| crystal | symmetry | case | method | remark | result |
|---|---|---|---|---|---|
| BaNi2 | Fd-3m, No. 227 | - | ML-r2SCAN | - | Curie Weiss temperature 69 K |
| Ti3O3N2 | Cm, No. 8 | sulfur-for-nitrogen substitution | ML-r2SCAN with HSE06 band edges | further charges may be stable | transition level below conduction band (+1/0) 0.00 eV |
| BaIn2O4 | P21/c, No. 14 | nitrogen-for-oxygen substitution | ML-r2SCAN with HSE06 band edges | further charges may be stable | transition level below conduction band (+1/0) 1.47 eV |
| Ti2Zn2Ir2Ru | P321 | - | ML-r2SCAN | - | interband ε2 (1.25 eV) 27.7 |